Estimates, from a fitted model

# ML-estimated volume per atom [Å³/atom]; ML-estimated formation enthalpy [eV/atom]
Ni4 Si4 Th1 [P4₂/nmc]: 13.93 -0.66
AmPd₂.₉₄Zn₀.₀₆: 17.27 -0.74
NaNpZn5Se12F: 24.8 -0.84
As9 Rh2 U1: 18.97 -0.48
F7 K3 Th1: 17.32 -3.69